Ta5CN4 (space group P-6m2) was studied in ML-DFT-r2SCAN, where its shear modulus equals 237 GPa.
Within ML-DFT-r2SCAN, amorphous Co0.58Fe0.23Nb0.19 (remark: a learned potential made the glass) is found to have a density of 8.6 g/cm³.